crystal	symmetry	functional	second-order elastic constant C12 [GPa]
cerium bismuth sulfide (CeBi₃S₆)	No. 11	ML-DFT-r2SCAN	30
calcium rhodium gallium silicide (CaRh₄Ga₂Si)	No. 166	ML-DFT-r2SCAN	115